Estimates, from a fitted model

For each compound: ML-estimated work function φ [eV]; ML-estimated formation enthalpy [eV per atom]; ML-estimated average volume per atom [Å³]; ML-estimated melting point T_m [K]
Ta0.97Nb0.03Se2: 5.56, -0.91, 21.8, 1629
Rb2Ba3Ge5O10: 3.69, -2.15, 19.02, 1211
YN6: 4.79, -0.04, 13.94, 857
CuBi0.94Y0.06P2O6: 5.41, -1.94, 13.42, 1057
CH5N2ZnBr3: 5.01, -0.51, 16.37, 473